C20H22Br2I2N8O4S2 (#2) was studied in ML-r²SCAN+rVV10, where its bulk elastic modulus equals 13 GPa. La6P2TeS3 (C2/m) was studied in ML-r²SCAN+rVV10, where its bulk elastic modulus equals 78 GPa. Within ML-r²SCAN+rVV10, Au1 O4 Ta1 (#10) is found to have a bulk elastic modulus of 118 GPa. Ir1 Sc6 Ta2 (#189) was studied in ML-r²SCAN+rVV10, where its bulk elastic modulus equals 93 GPa.